ML-r²SCAN gives the (33-1) facet of NiInSe2 [Cc, No. 9] a work function of 5.0 eV.
ML-r²SCAN gives the (100) facet of NbNi [Pmma, No. 51] a work function of 4.5 eV.
ML-r²SCAN predicts that the (11-20) facet of CaCr6S8 [R-3, No. 148] has a work function of 5.1 eV.
ML-vdW-DF3-opt2 gives the (11-20) facet of V5Se8 [P6_3/mmc, No. 194] a work function of 5.1 eV.